* a-B₀.₈H₀.₁O₀.₀₅Si₀.₀₅ (2.630 g/cc): ML-r2SCAN+rVV10 (remark: a learned potential made the glass) energy of formation 0.1 eV/atom
* amorphous Zr95Al5 oxynitride with 14% N: ML-r2SCAN+rVV10 (remark: a learned potential made the glass) energy of formation -3.3 eV/atom
* a-B₀.₈₄Y₀.₁₆Ox: ML-r2SCAN+rVV10 (remark: a learned potential made the glass) energy of formation -2.8 eV/atom
* a-Sn₀.₅₇P₀.₃₁Mg₀.₁₂O₂.₀₄: ML-r2SCAN+rVV10 (remark: a learned potential made the glass) energy of formation -2.1 eV/atom
* a-Ge₀.₇₇Ca₀.₂₃O₁.₇₇: ML-r2SCAN+rVV10 (remark: a learned potential made the glass) energy of formation -2.0 eV/atom
* a-In₀.₈Ge₀.₂O₁.₆: ML-r2SCAN+rVV10 (remark: a learned potential made the glass) energy of formation -1.8 eV/atom
* a-Ta₀.₆₉Si₀.₁₇N₀.₁₄: ML-r²SCAN (remark: a learned potential made the glass) energy of formation -0.4 eV/atom
* a-Zr₀.₅₇Ta₀.₂₈Ti₀.₁₅O₂.₁₄: ML-r2SCAN+rVV10 (remark: a learned potential made the glass) energy of formation -3.4 eV/atom
* a-Li₀.₆₇B₀.₃₃O₀.₈₃: ML-r2SCAN+rVV10 (remark: a learned potential made the glass) energy of formation -2.5 eV/atom
* amorphous Y51Bi39Hf10 oxide: ML-r2SCAN+rVV10 (remark: a learned potential made the glass) energy of formation -2.9 eV/atom
* Ni₀.₅₆Co₀.₂₇B₀.₁₇ metallic glass: ML-r²SCAN (remark: a learned potential made the glass) energy of formation 0.0 eV/atom
* a-Sn₀.₄₂Zn₀.₃₉Ta₀.₁₉O₁.₇: ML-r2SCAN+rVV10 (remark: a learned potential made the glass) energy of formation -2.0 eV/atom
* a-Te₀.₅₇P₀.₁₅As₀.₁₅Si₀.₁₃: ML-r2SCAN+rVV10 (remark: a learned potential made the glass) energy of formation 0.1 eV/atom
* amorphous hafnium zirconium scandium oxynitride (Zr/(Hf+Zr+Sc) = 0.33, Sc/(Hf+Zr+Sc) = 0.25, N/(N+O) = 0.29): ML-r2SCAN+rVV10 (remark: a learned potential made the glass) energy of formation -3.1 eV/atom
* a-Si₀.₅₉Ti₀.₄₁: ML-r²SCAN (remark: a learned potential made the glass) energy of formation -0.4 eV/atom
* Fe₀.₆₇B₀.₁₈Ni₀.₀₈Ta₀.₀₇ metallic glass: ML-r²SCAN (remark: a learned potential made the glass) energy of formation 0.0 eV/atom
* a-Pb₀.₆₂Ga₀.₃₁In₀.₀₇O₁.₁₉: ML-r2SCAN+rVV10 (remark: a learned potential made the glass) energy of formation -1.5 eV/atom
* Ca₀.₅₁Zr₀.₃₅B₀.₁₄ metallic glass: ML-r²SCAN (remark: a learned potential made the glass) energy of formation 0.1 eV/atom
* a-Si₀.₉₈K₀.₀₂O₁.₉₇: ML-r2SCAN+rVV10 (remark: a learned potential made the glass) energy of formation -3.0 eV/atom
* a-S₀.₄₅As₀.₃Ge₀.₂₅: ML-r2SCAN+rVV10 (remark: a learned potential made the glass) energy of formation -0.1 eV/atom
* Ni₀.₇₇La₀.₁₉Hf₀.₀₄ metallic glass: ML-r²SCAN (remark: a learned potential made the glass) energy of formation -0.2 eV/atom
* amorphous aluminum silicon boron oxynitride (Si/(Al+Si+B) = 0.26, B/(Al+Si+B) = 0.18, N/(N+O) = 0.05): ML-r2SCAN+rVV10 (remark: a learned potential made the glass) energy of formation -2.9 eV/atom
* amorphous hafnium niobium scandium oxynitride (Nb/(Hf+Nb+Sc) = 0.26, Sc/(Hf+Nb+Sc) = 0.11, N/(N+O) = 0.2): ML-r2SCAN+rVV10 (remark: a learned potential made the glass) energy of formation -3.1 eV/atom
* a-Si₀.₅₉Sr₀.₄₁O₁.₅₉: ML-r2SCAN+rVV10 (remark: a learned potential made the glass) energy of formation -3.2 eV/atom